Surrogate-model predictions

{"compound": "cubic diamond (C)", "system": "one Li atom in an interstitial position immediately neighbouring the Sn_C substitutional defect", "method": "ML-HSE06", "remark": "shallow levels aren't counted", "E(+1/0) − E_VBM [eV]": 3.89}
{"compound": "4H-SiC", "system": "S on Si's site next to interstitial K", "method": "ML-predicted HSE06", "remark": "shallow levels aren't counted", "(0/-1) level measured from the valence band maximum [eV]": 3.08}
{"compound": "HfZrO4", "space_group": "Pc", "system": "Li-on-Hf substitution directly beside an interstitial Zr atom, an ordered alloy", "method": "ML-estimated HSE06", "remark": "shallow levels aren't counted", "ε(+1/-1) − E_V [eV]": 4.37}
{"compound": "wurtzite AlN", "space_group": "P63mc", "system": "Hf occupying one Al site with one Se atom in place of a host N atom as its nearest neighbour", "method": "ML-estimated HSE06", "remark": "shallow levels aren't counted", "+1/0 level, VBM-referenced [eV]": 4.5}
{"compound": "cubic BAs", "space_group": "F4̄3m, no. 216", "system": "complex of vanadium at an interstitial site and B-site Sn", "method": "ML-estimated HSE06", "remark": "shallow levels aren't counted", "transition level ε(+1/0) measured from the VBM [eV]": 1.66}
{"compound": "bulk 2H-MoS2", "system": "interstitial Li next to the Cr interstitial", "method": "surrogate HSE06", "remark": "shallow levels aren't counted", "E(+3/+2) − E_VBM [eV]": 0.38}
{"compound": "h-BN", "system": "Zn dopant on a B site adjacent to a vanadium interstitial defect", "method": "surrogate HSE06 hybrid DFT", "remark": "shallow levels aren't counted", "(2+/+) thermodynamic transition level above the valence band edge [eV]": 0.12}
{"compound": "wurtzite GaN", "system": "Co interstitial beside substitutional P on the N sublattice", "method": "estimated HSE06", "remark": "shallow levels aren't counted", "transition level above valence band (+3/+2) [eV]": 0.33}
{"compound": "ferroelectric orthorhombic HfO2", "system": "W on Hf's site next to interstitial O", "method": "surrogate HSE06", "remark": "shallow levels aren't counted", "location of ε(0/-1) above the valence band edge [eV]": 3.44}
{"compound": "β-Ga2O3", "system": "Te substituting for O next to interstitial N", "method": "estimated HSE06", "remark": "shallow levels aren't counted", "transition level above valence band (0/-1) [eV]": 2.75}
{"compound": "rock-salt MgO", "system": "vacancy of O next to a vacancy of O", "method": "estimated HSE06", "remark": "shallow levels aren't counted", "E(+1/0) − E_VBM [eV]": 3.91}
{"compound": "crystalline InGaZnO4, with Ga and Zn ordered in rows", "system": "interstitial Ga adjacent to a vacancy left by a missing In atom", "method": "estimated HSE06", "remark": "shallow levels aren't counted", "transition level above valence band (+2/+1) [eV]": 0.14}